Surrogate-model predictions

Compound & Method & Remark & Interfacial work of separation [J/m^2] \\
\hline
As$_2$Se$_3$(010) (P2$_1$/c)/Ba$_2$ZnN$_2$(001) (I4/mmm) stack & estimated r2SCAN+rVV10 & - & 0.78 \\
Pd$_3$S(001) (Cmcm)/YI$_3$(0001) (R$\bar{3}$) stack & estimated r2SCAN+rVV10 & this method failed a lab check: work of separation & 0.63 \\
R-3 Mo3Te4(11-20) on Fm-3m MnO(100) & estimated r2SCAN+rVV10 & this method failed a lab check: work of separation & 0.54 \\
Fm-3m LaMg3(100) on Im-3m Li(100) & estimated r2SCAN+rVV10 & - & 1.13 \\
Fm-3m YP(100) on Pm-3m PrCd(111) & estimated r2SCAN+rVV10 & - & 1.22 \\
PmPo(100) (Fm$\bar{3}$m)/Nb$_4$N$_5$(001) (I4/m) stack & estimated r2SCAN+rVV10 & - & 1.47 \\
Nb$_2$GaC(0001) (P6$_3$/mmc)/SnTe(111) (Fm$\bar{3}$m) stack & estimated r2SCAN+rVV10 & this method failed a lab check: work of separation & 2.92 \\
I4/mmm TaNi2(001) on Pm-3m LaCd(110) & estimated r2SCAN+rVV10 & - & 3.19 \\
Mo$_3$Ge(100) (Pm$\bar{3}$n)/InSe(0001) (P6$_3$/mmc) stack & estimated r2SCAN+rVV10 & this method failed a lab check: work of separation & 1.56 \\
Pd$_7$Se$_4$(100) (P2$_1$2$_1$2)/Nb$_5$Si$_3$(100) (I4/mcm) stack & estimated r2SCAN+rVV10 & - & 4.15 \\
Nb(110) bonded to KCl(001) & estimated r2SCAN+rVV10 & this method failed a lab check: a work of adhesion's change between two substrates & 0.41 \\
LaRh(001) (Cmcm)/PtS(110) (P4$_2$/mmc) stack & estimated r2SCAN+rVV10 & this method failed a lab check: work of separation & 2.94 \\
TiAl(101) on SiO2(100) (rutile structure) & estimated r2SCAN+rVV10 & this method failed a lab check: a work of adhesion's change between two substrates & 0.83 \\
Pt$_2$Ge$_3$(001) (Pnma)/Na(110) (Im$\bar{3}$m) stack & estimated r2SCAN+rVV10 & - & 1.4 \\
Nb$_3$Se$_4$(10$\bar{1}$0) (P6$_3$/m)/Nb$_5$Se$_4$(100) (I4/m) stack & estimated r2SCAN+rVV10 & - & 1.5 \\
MgB$_2$(10$\bar{1}$0) (P6/mmm)/ScPt(110) (Pm$\bar{3}$m) stack & estimated r2SCAN+rVV10 & - & 3.36 \\
R-3m CdCl2(0001) on Fm-3m Xe(111) & estimated r2SCAN+rVV10 & - & 0.11 \\
FeAl$_6$(111) (Cmcm)/Al$_2$O$_3$(01$\bar{1}$2) (R$\bar{3}$c) stack & estimated r2SCAN+rVV10 & this method failed a lab check: work of separation & 1.62 \\
PaIr$_3$(100) (Pm$\bar{3}$m)/CrB(111) (Cmcm) stack & estimated r2SCAN+rVV10 & - & 4.76 \\
Cu$_3$Au(111) bonded to BeO(11$\bar{2}$0) & estimated r2SCAN+rVV10 & this method failed a lab check: a work of adhesion's change between two substrates & 0.68 \\
Pnma Sr2Sn(001) on P4/nmm PbClF(001) & estimated r2SCAN+rVV10 & - & 0.71 \\
Cmcm ScGe2(010) on I-42m Cu2CdSnS4(001) & estimated r2SCAN+rVV10 & this method failed a lab check: work of separation & 1.61 \\
TmIn$_3$(110) (Pm$\bar{3}$m)/HfSi$_2$(010) (Cmcm) stack & estimated r2SCAN+rVV10 & - & 2.27 \\
Zr$_2$InN(0001) (P6$_3$/mmc)/K$_3$Bi(0001) (P6$_3$/mmc) stack & estimated r2SCAN+rVV10 & this method failed a lab check: work of separation & 0.79 \\